# Neural-network predictions for materials that may not exist (not simulated directly)

PbHfGeO₅ (P-1); ML-r2SCAN+rVV10; predicted E_gap 3.8 eV
Si0.9375Sn0.0625/Si0.875Sn0.125 on Si0.71875Ge0.28125(001); ML-HSE06 + SOC (remark: this method failed a lab check); hole barrier from Si₀.₉₃₇₅Sn₀.₀₆₂₅ into Si₀.₈₇₅Sn₀.₁₂₅ -0.2 eV
Be2SnSiAs4 (I-4), P on Si's site; ML-r2SCAN with HSE06 band edges (remark: further charges may be stable); acceptor ionization energy (-1/0) 1.4 eV
Ho₀.₆Sc₀.₄O₁.₅ gate dielectric on GaN; ML-r2SCAN with hybrid band edges (remark: a learned potential made the glass; this method failed a lab check; 4f levels left out); electron barrier from GaN into Ho₀.₆Sc₀.₄O₁.₅ 1.5 eV
cubic V₃Sn (110) deposited on orthorhombic LiB₃O₅ (100); ML-r2SCAN+rVV10 (remark: this method failed a lab check); work of separation per unit area 1.9 J m⁻²
MoTeS (P-3m1), (10-10)-oriented surface; ML-r2SCAN+D4; E_vac − E_VBM 5.0 eV
CaIrSi3 (I4mm), neutral Si vacancy, Si-rich; ML-r2SCAN; energy of formation 1.6 eV
Y₃LuO₆ (Ia-3); an ML model of an optimally tuned hybrid with spin-orbit coupling; predicted E_gap 6.2 eV